Estimates, from a fitted model

# ML-estimated band gap E_g [eV]; ML-estimated volume per atom [Å³]; ML-estimated thermal conductivity [W/(m K)]; ML-estimated shear modulus [gigapascals]; ML-estimated dielectric constant ε_∞
Cs0.7Rb2.3Bi2Br9, 2.6, 37.6, 0.24, 6.6, 3.96
CaZn2P2O8, 5.8, 13.07, 1.8, 28.7, 2.61
I-42d Cu0.55Ag0.4InTe1.8Ga0.2, 0.9, 29.7, 1.1, 17.8, 10.2
ZnSc2S3.2Se0.8, 1.9, 21.2, 2.9, 32.4, 6.2
CsH3Br4, 6.3, 28.5, 0.78, 4.09, 2.68
Cu7.85Ag0.15SiSe6, 1.4, 18.06, 0.78, 24.2, 9.2
H4Sr3Si3.88Mn0.12N4O4, 4.0, 12.90, 3.2, 37.8, 3.08
KLi2(OH)3, 6.2, 9.87, 2.6, 18.5, 2.34